ML-DFT-HSE06 gives MnRb3O4 [C2] a predicted VBM–CBM gap of 3.61 eV. ML-DFT-HSE06 gives TiHfLi4Si2O12 [C2/c] a predicted VBM–CBM gap of 4.52 eV.